# A fitted model's guesses for possibly hypothetical materials

ML-r2SCAN meta-GGA run on Ca3Mo2O6N2 (R-3m, no. 166) finished: effective mass of a hole (m*h) = 5.0 m_e
ML-r2SCAN meta-GGA run on ZrZnAu (P-3, no. 147) finished: bulk elastic modulus = 133 GPa